Estimates, from a fitted model

Columns: ML-estimated thermal conductivity [W/(m K)]; ML-estimated volume modulus [GPa]; ML-estimated Debye temperature [K]; ML-estimated ΔH_f [eV/at.]
ordered Hf<sub>0.875</sub>Ti<sub>0.125</sub>S<sub>2</sub> is 4.41 38.9 238 -1.7
AlTe is 7.9 27.9 199 -0.52
Nb<sub>4</sub>GeTe<sub>4</sub> (space group Pbam) is 1.25 56 230 -0.53
Ag<sub>3</sub>NbS<sub>3.96</sub>Se<sub>0.04</sub> (space group P-43m) is 1.10 25.9 183 -0.53
CoGe2 is 33.5 143 397 -0.14
AlBaKAu<sub>2</sub>F<sub>12</sub> is 0.92 25.3 210 -2.5
Al1.49Sb0.51Se3 is 1.00 24.1 205 -0.8
Ge<sub>0.6</sub>Ti<sub>0.4</sub>O<sub>2</sub> is 6.7 149 635 -2.5
cesium aluminum molybdenum sulfide Cs<sub>2</sub>Al<sub>2</sub>Mo<sub>5</sub>S<sub>18</sub> is 1.74 17.8 194 -0.8
orthorhombic ErH3 (space group Pnma) is 6.3 88 423 -0.62
FeO<sub>3</sub>V (space group R-3) is 4.00 171 514 -2.1
silver indium gallium telluride AgIn<sub>0.3</sub>Ga<sub>0.7</sub>Te<sub>2</sub> is 1.04 38.7 172 -0.31
Cu<sub>0.01</sub>Bi<sub>2</sub>Se<sub>0.97</sub>Te<sub>0.03</sub>S<sub>2</sub> is 0.78 40.9 185 -0.32
chromium silver mercury antimonide CrAgHgSb<sub>2</sub> is 4.62 57 158 -0.04
CsAl0.52W1.48O6 is 1.48 59 285 -2.5
CdGa4Sb4S is 3.89 58 245 -0.30
K-Zn-Bi compound KZnBi is 2.11 26.3 171 -0.36
Er-Mg-In compound ErMg<sub>1.8</sub>In<sub>0.2</sub> is 12.8 50 266 -0.18
TlInO2 is 2.93 86 245 -1.4
cesium beryllium arsenide Cs<sub>9</sub>Be<sub>3</sub>As<sub>5</sub> is 0.79 15.5 125 -0.50
NaTlTe is 0.52 19.3 126 -0.60
yttrium erbium silver fluoride Y<sub>0.98</sub>Er<sub>0.02</sub>AgF<sub>4</sub> is 1.46 87 312 -3.3
Na2GeSe3 is 0.98 22.5 189 -0.9
La2LuAsSe2O4 is 1.92 82 282 -2.8